{"formula": "Co (0001)/PbI2 monolayer junction", "xc": "ML-r2SCAN+rVV10 with HSE06 band edges", "remark": "this method failed a lab check", "n-type SBH [eV]": -0.04}
{"formula": "RbFeZnGeTe4", "sg": "I-4, tetragonal", "xc": "an ML model of an optimally tuned hybrid with spin-orbit coupling", "predicted energy gap [eV]": 1.22}
{"formula": "KAu2TiSe4", "sg": "P-42m", "xc": "ML-r2SCAN+rVV10", "predicted energy gap [eV]": 0.00}
{"formula": "La9Mg3Mn4Zn12Pt4", "sg": "I4/mmm, tetragonal", "xc": "ML-r2SCAN", "modulus of rigidity [GPa]": 29.0}
{"formula": "amorphous La27Sc48Se25", "xc": "ML-r2SCAN", "remark": "a learned potential made the glass", "ε(0)": 18.3}
{"formula": "Ni (111)/PdSe2 monolayer junction", "xc": "ML-r2SCAN+rVV10", "unrelaxed interfacial cleavage energy [J/m²]": 2.60}
{"formula": "Ag5AlS4", "sg": "P2_12_12_1, orthorhombic", "xc": "ML-r2SCAN+rVV10", "remark": "without LO-TO splitting", "maximum zone-center phonon frequency (no LO-TO splitting) [cm⁻¹]": 453}
{"formula": "HfC on Si(001)", "xc": "ML-r2SCAN with HSE06 band edges", "remark": "this method failed a lab check", "n-type SBH [eV]": 0.33}
{"formula": "Nb2TeH2Br6O5", "sg": "P2_12_12_1, orthorhombic", "xc": "ML-HSE06", "predicted energy gap [eV]": 3.08}
{"formula": "amorphous Bi0.7Mg0.18P0.12O1.53", "xc": "ML-r2SCAN", "remark": "a learned potential made the glass", "ε(0)": 21.7}
{"formula": "Ge2W9O27", "sg": "Cm, monoclinic", "xc": "ML-r2SCAN+U", "modulus of rigidity [GPa]": 68}
{"formula": "Na2Ni(H2P2O7)2·2H2O", "sg": "P-1", "case": "(10-1) surface, from the bulk band edges", "xc": "ML-HSE06", "ionization energy [eV]": 8.12}
{"formula": "YAG", "sg": "Ia-3d, cubic", "case": "N-on-O substitution (NO)", "xc": "ML-HSE06", "remark": "further charges may be stable", "(0/1-) charge transition level above the VBM [eV]": 2.77}
{"formula": "amorphous As17Ga10Se49Si15Te9", "xc": "ML-r2SCAN+D3", "remark": "a learned potential made the glass", "formation energy [eV/atom]": -0.26}
{"formula": "amorphous La0.46Hf0.39Al0.15O1.695", "xc": "ML-r2SCAN with HSE06's shift", "remark": "a learned potential made the glass; this method failed a lab check", "predicted Tauc gap [eV]": 5.50}
{"formula": "Zn3BeO4", "sg": "P-43m, cubic", "xc": "an ML model of a calculation of effective masses (r2SCAN on HSE06's structure, without spin-orbit coupling)", "avg. m_h* [m₀]": 1.73}